Surrogate-model predictions (not calculations)

| formula | symmetry | system | theory | remark | result |
|---|---|---|---|---|---|
| Cs2CeY2Ge2S9 | P-1 | - | ML-HSE | - | predicted E_g 2.45 eV |
| Sc2Te2S | C2/c | (20-1) surface, from the bulk band edges | ML-r²SCAN+rVV10 | - | ionisation energy 5.23 eV |
| Sc3Ir14Pt3 | Cmmm | - | ML-r²SCAN | - | shear modulus 155 GPa |
| ordered Mg0.25Zn0.75Se | Pmn21, #31 | neutral V_Se center, Se-rich conditions | ML-r²SCAN+rVV10 | - | formation enthalpy 3.96 eV |
| C7H13Br3HgP2 | Cc | - | ML-r²SCAN+rVV10 | - | CBM effective mass 1.74 m_e |
| Se3N4 | Fd-3m | N on Se's site | ML-DD-RSH-CAM | further charges may be stable | (0/+) CTL above the VBM 0.84 eV |
| BaSe5Zn4 (101) | I4, #79 | from the bulk band edges | ML-HSE | - | ionisation energy 5.83 eV |
| Ag5Al4 | C2/m | (311) surface | ML-RPBE | - | DFT-RPBE OH adsorption energy -0.86 eV |
| ZnS(001) with a ScIr overlayer | - | - | ML-r²SCAN with HSE06 band edges | this method failed a lab check | n-type Schottky barrier 0.90 eV |
| NiSiY | Pnma, #62 | - | ML-r²SCAN | - | shear modulus 66 GPa |
| Al3Ca2CrZn2 | P1, #1 | - | ML-r²SCAN | - | predicted E_g 0.00 eV |
| As3GaMg3 | R-3m, #166 | - | ML-r²SCAN | without LO-TO splitting | highest Γ-point phonon frequency 296 cm^-1 |